Approximate values from a learned model for possibly hypothetical materials (not calculations).

Calculations on AgZrO$_5$As (space group C2/c) with ML-r²SCAN (remark: without LO-TO splitting) yield a maximum zone-center phonon frequency (no LO-TO splitting) of 896 cm⁻¹. With ML-r2SCAN+U, we obtain for HfBa$_2$O$_2$S$_2$ (space group I4/mmm) (remark: without LO-TO splitting) a maximum zone-center phonon frequency (no LO-TO splitting) of 466 cm⁻¹. Calculations on Ca$_3$CoO$_6$ (calcium cobalt oxide) (space group C2) with ML-r2SCAN+U (remark: without LO-TO splitting) yield a maximum zone-center phonon frequency (no LO-TO splitting) of 664 cm⁻¹. With ML-r²SCAN, we obtain for ThCAs (space group C2/m) (remark: without LO-TO splitting) a maximum zone-center phonon frequency (no LO-TO splitting) of 1623 cm⁻¹. With ML-r2SCAN+U, we obtain for Mn$_2$Sn$_3$O$_8$ (manganese tin oxide) (space group C2/m) (remark: without LO-TO splitting) a maximum zone-center phonon frequency (no LO-TO splitting) of 642 cm⁻¹. With ML-r²SCAN, we obtain for CsMgB$_3$F$_{12}$ (space group R$\bar{3}$c) (remark: without LO-TO splitting) a maximum zone-center phonon frequency (no LO-TO splitting) of 1196 cm⁻¹. Calculations on Li2Y4Mn3Al4S16 (space group P-1) with ML-r2SCAN+rVV10 (remark: without LO-TO splitting) yield a maximum zone-center phonon frequency (no LO-TO splitting) of 478 cm⁻¹. Calculations on Y$_2$Be$_2$ZrO$_7$ (yttrium beryllium zirconium oxide) (space group P$\bar{1}$) with ML-r²SCAN (remark: without LO-TO splitting) yield a maximum zone-center phonon frequency (no LO-TO splitting) of 902 cm⁻¹.